SbIn$_2$ (#191) was studied in ML-r²SCAN, where its phonon cutoff frequency equals 137 cm^-1. Sr$_2$ScAsO$_6$ (#2) was studied in ML-r²SCAN, where its phonon cutoff frequency equals 813 cm^-1. LiHF$_2$ (#166) was studied in ML-r²SCAN, where its phonon cutoff frequency equals 1979 cm^-1. Within ML-r²SCAN, SrNbF7 (P21/m) is found to have a phonon cutoff frequency of 692 cm^-1. Within ML-r²SCAN, LaSF (P63/mmc) is found to have a phonon cutoff frequency of 402 cm^-1. Within ML-r²SCAN, Y$_4$SiIr$_3$N (#155) is found to have a phonon cutoff frequency of 500 cm^-1. Within ML-r²SCAN, SrReTeO$_5$F$_2$ (#14) is found to have a phonon cutoff frequency of 919 cm^-1. BaSb$_2$O$_5$ (#15) was studied in ML-r2SCAN+U, where its phonon cutoff frequency equals 772 cm^-1. Within ML-r²SCAN, FeB$_2$S$_4$ (#227) is found to have a phonon cutoff frequency of 740 cm^-1. Si5Ge6Se6S18 (Pmmn) was studied in ML-r2SCAN+rVV10, where its phonon cutoff frequency equals 588 cm^-1. NaLiV$_2$Co$_2$O$_8$ (#187) was studied in ML-r2SCAN+U, where its phonon cutoff frequency equals 962 cm^-1. LuVRh2SbAs (P-4m2) was studied in ML-r²SCAN, where its phonon cutoff frequency equals 283 cm^-1. Be3TeSe2 (P-3m1) was studied in ML-r2SCAN+rVV10, where its phonon cutoff frequency equals 572 cm^-1. La(HCO2)3 (R3m) was studied in ML-r²SCAN, where its phonon cutoff frequency equals 3128 cm^-1. RaLu$_2$O$_4$ (#62) was studied in ML-r²SCAN, where its phonon cutoff frequency equals 583 cm^-1. BaMg$_3$(P$_2$O$_7$)$_2$ (#14) was studied in ML-r²SCAN, where its phonon cutoff frequency equals 1254 cm^-1. HgAsBi (#5) was studied in ML-r2SCAN+rVV10, where its phonon cutoff frequency equals 196 cm^-1. Rb$_5$Sc$_2$In$_3$Te$_{10}$ (#62) was studied in ML-r2SCAN+rVV10, where its phonon cutoff frequency equals 245 cm^-1. Within ML-r²SCAN, Ni2In-type BaF$_2$ is found to have a phonon cutoff frequency of 371 cm^-1. Cs2TeCl6 (Fm-3m) was studied in ML-r2SCAN+rVV10, where its phonon cutoff frequency equals 302 cm^-1. Sn(PO4)F (Pnma) was studied in ML-r²SCAN, where its phonon cutoff frequency equals 1236 cm^-1. YGa(AsO4)2 (C2) was studied in ML-r2SCAN+U, where its phonon cutoff frequency equals 972 cm^-1. Within ML-r²SCAN, NaSi (#15) is found to have a phonon cutoff frequency of 478 cm^-1. Nd3Be6Si4IO18 (C2/c) was studied in ML-r²SCAN, where its phonon cutoff frequency equals 1134 cm^-1.